Machine-learning estimates, not calculations

TiN (Fm-3m), Ru on the N site paired with a N vacancy, rock-salt
functional: ML-estimated r2SCAN
hopping barrier for long-range diffusion: 3.79 eV

tetragonal SrTiO3, La on Ti's site next to Li on Ti's site
functional: ML-estimated HSE06
charge-conserving binding energy for La_Ti(-1) + Li_Ti(-1) → La_Ti–Li_Ti(-2): 0.29 eV

θ-Al2O3, first-neighbour pair formed by substitutional Na on the Al site and the N-on-O substitution
functional: ML-estimated HSE06
remark: shallow levels aren't counted
+3/+2 charge-state transition energy above the VBM: 0.82 eV

rutile SnO2 (P42/mnm), 1NN complex of a single O vacancy with a single Cl atom replacing O
functional: ML-estimated HSE06
remark: shallow levels aren't counted
E_C − ε(+3/+1): 0.8 eV

hexagonal La2O3, interstitial Cr atom paired with a single Mn atom replacing La at nearest-neighbour distance
functional: ML-predicted HSE06
remark: shallow levels aren't counted
0/-1 ionization level above the VBM: 3.76 eV

Si, zinc on a lattice site adjacent to interstitial vanadium
functional: ML-estimated DFT-HSE06
binding energy (positive if they attract) (Fermi level at the valence band's top): 1.64 eV

bulk 2H-WS2, 1NN complex of the Cu-on-W substitution with substitutional Mo on the W site
functional: ML-estimated HSE06
remark: shallow levels aren't counted
transition level above valence band (0/-1): 0.26 eV

SiC, Sr_C bound to a nearest-neighbour C vacancy [+2], 4H
functional: ML-predicted HSE06
activation energy for migration: 4.93 eV

rutile GeO2 (P42/mnm), Al substituting for Ge directly beside an interstitial K atom
functional: ML-estimated HSE06
binding energy when E_F lies at the valence band's top: 0.34 eV

β-Si3N4, nearest-neighbor pair of oxygen on the nitrogen site and a Be_Si substitution
functional: surrogate HSE06
remark: shallow levels aren't counted
0/-1 level, VBM-referenced: 0.53 eV

monoclinic HfO2, interstitial Li next to interstitial Ni
functional: ML-predicted HSE06
binding energy (attraction positive) for Li_i(+1) + Ni_i(+2) → Li_i–Ni_i(+3): -0.27 eV

zinc-blende AlAs, Sb_Al-Cu_i pair
functional: ML-HSE06
binding energy (positive if they attract) (Sb_Al(0) + Cu_i(-1) → Sb_Al–Cu_i(-1)): 0.48 eV

bulk 2H-MoS2, interstitially diffusing Ru in charge state +1
functional: ML-estimated r2SCAN
kinetic barrier to long-range diffusion: 1.15 eV

garnet Y3Al5O12, +3 state of mobile interstitial Br
functional: estimated r2SCAN
kinetic barrier to long-range diffusion: 1.15 eV

wurtzite AlN, extra, interstitial nitrogen atom beside carbon substituting for nitrogen
functional: estimated HSE06
binding energy (positive if they attract) (C_N(0) + N_i(+1) → C_N–N_i(+1)): 2.27 eV

CuAu-I ordered InGaAs2 (P-4m2), Be at a site normally held by Ga directly beside the Ta_In substitutional defect, an ordered alloy
functional: surrogate HSE06
fixed-charge binding energy (q = +1): 0.47 eV

rock-salt MgO, complex of a Ga atom occupying a Mg site and Re at a Mg site
functional: ML-predicted HSE06
remark: shallow levels aren't counted
distance of the +2/+1 level below the conduction band: 2.11 eV

InP (F-43m), In-site Re with an adjacent In vacancy, q = +1, zinc-blende
functional: ML-HSE06
migration barrier: 2.47 eV

baddeleyite (ZrO2), interstitial Fe next to the V_O defect
functional: surrogate HSE06
defect-pair binding energy for v_O(+2) + Fe_i(+2) → v_O–Fe_i(+4): -0.21 eV

anatase TiO2 (I41/amd), Li in place of one Ti atom beside Cu in place of one Ti atom
functional: ML-estimated HSE06
remark: shallow levels aren't counted
position of the -1/-2 level above the VBM: 1.4 eV

ZnSe (F-43m), vacancy-mediated Sn diffusion, zinc-blende, on Zn's site, paired with a vacancy of Zn, charge -2
functional: surrogate r2SCAN
diffusion barrier: 1.72 eV

hafnon, HfSiO4, Se on O's site next to a vacancy of Si
functional: surrogate HSE06
remark: shallow levels aren't counted
ε(-1/-2) measured down from the conduction band edge: 3.76 eV

GaAs (F-43m), Br interstitial, q = +3, zinc-blende
functional: surrogate r2SCAN
hopping barrier for long-range diffusion: 1.54 eV

BAs (F-43m), lanthanum hopping via vacancies, zinc-blende, on B's site, paired with a vacancy of B, charge -3
functional: ML-r2SCAN
kinetic barrier to long-range diffusion: 3.96 eV

zircon-type ZrSiO4, complex of Fe substituting for Zr and interstitial Li
functional: ML-predicted HSE06
complex binding energy, Fe_Zr(+1) + Li_i(+1) → Fe_Zr–Li_i(+2): -0.16 eV

cubic scandium(III) oxide (Ia-3), complex of Ca replacing Sc and vanadium at an interstitial site
functional: estimated HSE
E_bind (E_F = E_v + E_g/2, positive if bound): 0.78 eV

GaP (F-43m), interstitial platinum diffusion, zinc-blende, charge +1
functional: surrogate HSE06
kinetic barrier to long-range diffusion: 0.59 eV

SiGe, ordered as zinc blende (the real alloy is random), first-neighbour pair formed by a single Re atom replacing Ge and the Ga_Si substitutional defect
functional: ML-estimated HSE06
energy lowering upon pairing, Ga_Si(-1) + Re_Ge(+2) → Ga_Si–Re_Ge(+1): 0.97 eV

bixbyite In2O3 (Ia-3), vacancy of O next to interstitial F
functional: ML-HSE06
charge-conserving binding energy for v_O(+2) + F_i(0) → v_O–F_i(+2): 0.67 eV

wurtzite BeO (P63mc), nearest-neighbour configuration of substitutional I on the O site and H at an interstitial site
functional: ML-estimated HSE06
remark: shallow levels aren't counted
thermodynamic charge transition level (0/-2) from the valence band: 8.84 eV

Ga2O3 (C2/m), Pd_int^+2, β-phase
functional: surrogate r2SCAN
migration energy: 0.86 eV

sinoite (Si2N2O), Zn atom occupying a Si site paired with an extra, interstitial Cu atom
functional: ML-estimated HSE06
pair binding energy (Zn_Si(0) + Cu_i(+1) → Zn_Si–Cu_i(+1)): 2.2 eV